{"compound": "AlSb(110)/NbB2 interface", "method": "ML-r²SCAN", "interface energy [J/m2]": 1.2}
{"compound": "BiCu2Cs4As", "space_group": "Amm2, orthorhombic", "method": "ML-r2SCAN+rVV10", "predicted bandgap [eV]": 1.2}
{"compound": "CdSe(0001)/TiTe interface", "method": "ML-r²SCAN", "interface energy [J/m2]": -0.6}
{"compound": "K2CaMo2O8", "space_group": "R-3m", "method": "ML-r²SCAN", "shear modulus [GPa]": 19}